* tetragonal MnAsF4 (P4/mmm): ML-r²SCAN static dielectric constant ε0 22.5
* triclinic Al7O23P5 (P1): ML-r²SCAN mh* 16.6 mₑ
* monoclinic PaLaCaCoO6 (Pc): ML-HSE high-frequency dielectric constant 4.20
* InAs/In0.125Al0.125Ga0.75Sb, pseudomorphic on In0.125Ga0.875Sb(001): ML-HSE06 with spin–orbit coupling (remark: this method failed a lab check) band offset CBM(In0.125Al0.125Ga0.75Sb) − CBM(InAs) 0.91 eV